Estimates, from a fitted model

# ML-estimated band gap [eV]; ML-estimated volume per atom [Å³]; ML-estimated enthalpy of formation [eV/atom]
Al0.89Fe0.11N 4.07, 10.63, -1.50
NiSbO3 2.40, 11.28, -1.43
RbSnSb 0.50, 38.2, -0.39
Lu0.6Er0.4VO4 3.64, 13.02, -3.15
Pr2S0.3O2.7 4.08, 16.99, -3.76
La0.9Eu0.1AlO3 5.28, 10.93, -3.73
Fe2O2.88S0.12 1.67, 10.30, -1.66
CsCe2CuTe2.4Se1.6 1.22, 32.8, -1.55
GePdS 0.79, 17.22, -0.53
SbNO 2.59, 17.89, -0.48
Si0.25Ge0.75O2 5.74, 12.71, -2.26
P0.75Se0.25 1.62, 22.7, -0.10
GaP0.13Sb0.87 0.76, 27.2, -0.24
CuInBr4 2.83, 30.1, -0.88
KTe2Bi 0.58, 36.3, -0.61
Gd0.75Ho0.25ClO 5.49, 17.17, -3.42
SrSn2SeO6 (space group C2/m, monoclinic) 3.34, 15.16, -1.94
Be2Dy2SiO7 6.86, 10.63, -3.52
AgBaGdSe3 2.10, 27.0, -1.74
Eu0.85Sr0.15S 1.80, 26.6, -2.46
Ba1.98Pb0.02GeSe3F2 2.32, 25.1, -2.31
Pr2S0.3Te0.7O6 4.01, 14.05, -2.86
Cs2BaTa2Se11 1.59, 31.5, -1.00
InAs0.08N0.92 0.74, 16.03, -0.09
Na2CdSi2S6 3.26, 23.1, -1.04
Cu7SnP4Br6 1.49, 21.8, -0.41
RbCu4.9Ag0.1S3 1.53, 18.30, -0.49
NbAgS2O7 3.01, 13.74, -1.63
Cu0.05Ag0.95AsS2 (space group R-3m) 1.96, 21.1, -0.17
Ge0.92TePb0.08 0.59, 27.8, -0.22
Hf0.18Mo0.82O2 1.13, 11.16, -2.35
GeSbSe3 1.10, 26.7, -0.29